Estimated by a model fitted to DFT

Within ML-predicted r2SCAN+rVV10, P63/mmc Ru(10-11) on P-3m1 Tm2O2S(0001) (remark: this method failed a lab check: work of separation) is found to have a work of interfacial separation of 2 J/m^2.
Pm-3m HoHg(111) on R-3m Al4C3(0001) was studied in ML-predicted r2SCAN+rVV10 (remark: this method failed a lab check: work of separation), where its work of interfacial separation equals 1.6 J/m^2.
Within ML-predicted r2SCAN+rVV10, ZrSiSe(001) grown on Au(111) is found to have a work of interfacial separation of 0.7 J/m^2.
Within ML-predicted r2SCAN+rVV10, PrScO$_3$(001) grown on CaO(100) is found to have a work of interfacial separation of 0.8 J/m^2.